{"formula": "GaAs (100) (F-43m) deposited on PtAs2 (100) (Pa-3)", "xc": "ML-r2SCAN+rVV10 with HSE06 band edges", "valence-band offset (film minus the substrate) [eV]": -0.19}
{"formula": "La2Si2O7 (001) (P21/c) deposited on MoS2 (0001) (R3m)", "xc": "ML-r2SCAN+rVV10 with HSE06 band edges", "valence-band offset (film minus the substrate) [eV]": -1.74}
{"formula": "SnO (001) (P4/nmm) deposited on SnO2 (110) (P42/mnm)", "xc": "ML-r2SCAN+rVV10 with HSE06 band edges", "valence-band offset (film minus the substrate) [eV]": 3.06}
{"formula": "Rb2PtS2 (011) (Immm) deposited on SrMoO4 (001) (I41/a)", "xc": "ML-r2SCAN+rVV10 with HSE06 band edges", "valence-band offset (film minus the substrate) [eV]": 3.93}
{"formula": "CdTe (111)B (F-43m) deposited on Na2Se (111) (Fm-3m)", "xc": "ML-r2SCAN+rVV10 with HSE06 band edges", "valence-band offset (film minus the substrate) [eV]": 0.75}
{"formula": "RbH (100) (Fm-3m) deposited on Al2O3 (01-12) (R-3c)", "xc": "ML-r2SCAN+rVV10 with HSE06 band edges", "valence-band offset (film minus the substrate) [eV]": 1.21}
{"formula": "SrGd2O4 (001) (Pnma) deposited on BaTiO3 (11-20) (R3m)", "xc": "ML-r2SCAN+rVV10 with HSE06 band edges", "remark": "4f levels left out", "valence-band offset (film minus the substrate) [eV]": 0.45}
{"formula": "InP (110) (F-43m) deposited on BaSnO3 (100) (Pm-3m)", "xc": "ML-r2SCAN+rVV10 with HSE06 band edges", "valence-band offset (film minus the substrate) [eV]": 1.96}
{"formula": "CdSe (11-20) (P63mc) deposited on FeP2 (010) (Pnnm)", "xc": "ML-r2SCAN+rVV10 with HSE06 band edges", "valence-band offset (film minus the substrate) [eV]": -0.20}
{"formula": "Mg2NF (001) (I41/amd) deposited on MgF2 (101) (P42/mnm)", "xc": "ML-r2SCAN+rVV10 with HSE06 band edges", "valence-band offset (film minus the substrate) [eV]": 4.73}
{"formula": "K2Se (110) (Fm-3m) deposited on YOF (0001) (R-3m)", "xc": "ML-r2SCAN+rVV10 with HSE06 band edges", "valence-band offset (film minus the substrate) [eV]": 2.56}
{"formula": "GaN (11-20) (P63mc) deposited on Rb2Te (111) (Fm-3m)", "xc": "ML-r2SCAN+rVV10 with HSE06 band edges", "valence-band offset (film minus the substrate) [eV]": -0.86}
{"formula": "C2/m Zn2V2O7(021) on P4mm BaTiO3(100)", "xc": "ML-r2SCAN+rVV10 with HSE06 band edges", "valence-band offset (film minus the substrate) [eV]": -0.75}
{"formula": "Ga2O3 (0001) (R-3c) deposited on BeO (11-20) (P63mc)", "xc": "ML-r2SCAN+rVV10 with HSE06 band edges", "valence-band offset (film minus the substrate) [eV]": 0.34}
{"formula": "MoTe2 (0001) (P63/mmc) deposited on AgScO2 (0001) (R-3m)", "xc": "ML-r2SCAN+rVV10 with HSE06 band edges", "valence-band offset (film minus the substrate) [eV]": -0.27}
{"formula": "Rb2TeCl6 (111) (Fm-3m) deposited on CuGaS2 (101) (I-42d)", "xc": "ML-r2SCAN+rVV10 with HSE06 band edges", "valence-band offset (film minus the substrate) [eV]": -1.77}